Machine-learning estimates, not calculations

technetium (10-10) (P6₃/mmc) on a neodymium oxychloride (001) (P4/nmm) substrate
functional: estimated r2SCAN+rVV10
remark: this method failed a lab check: work of separation
ideal work of separation (W_sep): 0.65 J/m²

cesium lead fluoride (110) (Pm-3m) on a gallium oxide (01-12) (R-3c) substrate
functional: estimated r2SCAN+rVV10
ideal work of separation (W_sep): 0.91 J/m²